Rough figures, taken from calculations and perturbed at random.

The approximate HSE06 functional places the ΔEm for 3D migration for Cl hopping between interstitial positions in tetragonal TiSrO₃ (q = -1) at 1.79 eV.
The table lists the approximate r2SCAN+rVV10 with HSE06 band edges valence band offset ΔEv (positive if lower in SnS) for a SnS/ZrS₂ van der Waals heterostructure (remark: unreliable, as it has next to no gap; this method failed a lab check: barrier for holes) as -2.08 eV.
When a complex of interstitial Cu and a Sn-for-Si substitution in quartz (SiO₂) (P3₂21, no. 154) is treated with approximate HSE06, the complex binding energy (isolated defects minus complex) for neutral pair from neutral constituents is 2.01 eV.
Q: What is the approximate r2SCAN ΔE_seg (AlN bulk → interface) for substitutional S on the N site at the AlN/GaN(0001) interface (incorporated dose: 2.85x10^14 at/cm2)? A: about -0.61 eV.
As for P in place of As at the interface of In0.25Ga0.75As on GaAs(001) (0.78×10¹⁴ per cm²), the ΔE_seg (GaAs bulk → interface) with approximate r2SCAN comes out at about 0.0 eV.
At the approximate HSE06 level, the energy change on moving the impurity from bulk silicon to the interface for beryllium occupying Ge or Si lattice sites at the interface of Si₀.₅Ge₀.₅ on (111)-oriented silicon (incorporated dose: 1.95x10^14 at/cm2) (remark: the alloy is an ordered stand-in) is -0.64 eV.
We consider a complex of a Na-for-Zn substitution and a Cu-for-Zn substitution in B4 ZnO (remark: a level of Na_Zn may be missing), for which the approximate r2SCAN complex binding energy (isolated defects minus complex) for Cu_Zn⁰ + Na_Zn¹⁻ → (Cu_Zn–Na_Zn)¹⁻ is -0.31 eV.
The predicted ΔEm for 3D migration for diffusion of the S_Se-V_Se complex in zinc blende ZnSe (q = 0), using approximate HSE06, is about 2.74 eV.
The [1 0 1] migration barrier for Sn hopping between interstitial positions in monoclinic ZrO₂ (q = +4), according to approximate r2SCAN, is 2.84 eV.
Here the complex binding energy (isolated defects minus complex) for neutral pair from neutral constituents for a complex of a Si-for-Hf substitution and an In-for-Hf substitution in baddeleyite-type HfO₂ is given by approximate HSE06 as about 0.82 eV.
As for a complex of interstitial H and an O monovacancy in cuprite (Cu₂O), the complex binding energy (isolated defects minus complex) for neutral pair from neutral constituents with approximate HSE06 comes out at 1.27 eV.
At the approximate HSE06 level, the complex binding energy (isolated defects minus complex) for neutral pair from neutral constituents for a complex of a Mg-for-Zn substitution and antisite Ga on the Zn sublattice in ZnGaInO₄ (P2/m, no. 10, ordered alloy) is 0.12 eV.
As for a RhTe/4H-SiC (0001) Schottky junction (remark: this method failed its lab check), the n-type barrier height with approximate r2SCAN with HSE06 band edges comes out at about 0.31 eV.
System: P-4m2 InGaP2(112) [zincblende (110)] on P63mc GaN(11-20); functional: approximate r2SCAN+rVV10 with HSE06 band edges; conduction band offset ΔEc (positive if lower in GaN): about -0.2 eV.
The (0/1+) level relative to the valence band maximum obtained with approximate r2SCAN for a complex of a F-for-O substitution and an Al-for-Hf substitution in ordered Hf₀.₅Zr₀.₅O₂ (Pc, no. 7, ordered alloy) is about -0.01 eV.
Turning to Se substituting for Ge or Si at the Si/Si₀.₇₅Ge₀.₂₅(001) interface (incorporated dose: 1.66x10^14 at/cm2) (remark: the alloy is an ordered stand-in), the approximate HSE06 energy change on moving the impurity from the main interface site to the Ge site in the bulk of Si₀.₇₅Ge₀.₂₅ amounts to about 0.0 eV.
